Estimates, from a fitted model

Table. ML-estimated fundamental band gap [eV].
SrSe0.15S0.85 4.03
SnSb0.17Bi1.83Te4 [R-3m] 0.22
SnMgP2 1.92
AgRb2Br2I 3.35
Li2Al2Si5H12S8 4.16
Nb0.1Pb0.9Se 0.29
Zn0.47Mn0.53SiN2 3.77
SnRb2Br3F3 3.29